All results below come from a machine-learned surrogate that estimates what the named method would give; none is a calculation or measurement. Some random noise has been added.

Based on ML-estimated hybrid DFT (HSE06), the Eb for neutral pair from neutral constituents (positive if bound) for Br at the Se position complexed with the Cu interstitial in cubic zinc(II) selenide is estimated at 0.24 eV.
With the ML-estimated DFT (r2SCAN) functional, the segregation energy (negative when the best interface site is more stable than a site inside the semiconductor) for S on a host lattice site at an interface site in the NbNi₃/Ge(111) stack (remark: an idealized interface) works out to about -2.50 eV.
Based on ML-estimated r²SCAN+rVV10, the relaxed work of separation (cost per unit area of detaching the film, with the impurity on the more favourable face) for the In(101)/Sr-terminated SrMoO₃(001) interface with B at a dose of 2.5e14 cm^-2 (remark: this method has passed no lab check, and failed one on pairs that react) is estimated at 0.95 J/m^2.
According to ML-estimated hybrid DFT (HSE06), the total binding energy (neutral cluster relative to all its separate neutral parts, positive if bound) for a vacancy whose nearest neighbours include two Sn in diamond cubic elemental silicon (Fd-3m, cubic) equals 1.9 eV.
Q: What is the ML-estimated hybrid DFT (HSE06) complex binding energy (neutral defects, energy cost of separating the pair) for interstitial H next to interstitial Ru in cubic BAs (F-43m)? A: 1.75 eV.
The entry for the W<sub>Si</sub>–Au<sub>i</sub> complex in zircon-type hafnium(IV) silicate records the ML-estimated hybrid DFT (HSE06) E<sub>b</sub> (isolated defects minus complex) for neutral defects as 1.3 eV.
In the case of substitutional B on the Si site at the Si(111) face beneath a layer of V₄As₃ (remark: an idealized interface), the interface segregation energy from ML-estimated DFT (r2SCAN) is about -0.53 eV.
